Ti2CCl2 contact to 1L-h-BN | ML-r²SCAN+rVV10 | work per unit area to rigidly separate the interface 0.26 J/m2